Approximate values from a learned model for real and hypothetical materials (not calculations):

We ran ML-r2SCAN+U on Co₂FeWO₆ (P1, #1) (at 300 K) and found that its 90% thermal conductivity accumulation frequency is 146 cm^-1. When KHoSe₂ (R3̄m, #166) (at 300 K) is calculated with ML-r2SCAN+rVV10, the 90% thermal conductivity accumulation frequency is 113 cm^-1.